ML estimates (not first-principles results)

* amorphous Si71Sr19Ta10 oxynitride with 40% N: ML-HSE06 (remark: a learned potential made the glass) predicted gap with tail states 3.70 eV
* amorphous Si69Al26Y5 oxynitride with 24% N: ML-HSE06 (remark: a learned potential made the glass) predicted gap with tail states 4.76 eV
* melt-quenched amorphous Ge–As–Te (8 at.% Ge, 30 at.% As and 62 at.% Te): ML-r2SCAN+D3 (remark: a learned potential made the glass) predicted gap without tail states 1.00 eV
* melt-quenched amorphous aluminum silicon yttrium oxide (Si/(Al+Si+Y) = 0.35, Y/(Al+Si+Y) = 0.05): ML-r2SCAN (remark: a learned potential made the glass) predicted gap with tail states 4.44 eV
* amorphous As45Sc32Al23 oxide: ML-HSE06 (remark: a learned potential made the glass) predicted gap with tail states 4.94 eV
* amorphous Ga87Al8La5 oxide: ML-r2SCAN (remark: a learned potential made the glass) predicted gap with tail states 3.26 eV
* melt-quenched amorphous tellurium strontium lanthanum oxide (Sr/(Te+Sr+La) = 0.39, La/(Te+Sr+La) = 0.14): ML-HSE06 (remark: a learned potential made the glass) predicted gap with tail states 3.92 eV
* amorphous As59Al41 oxynitride with 39% N: ML-HSE06 (remark: a learned potential made the glass) predicted gap with tail states 3.48 eV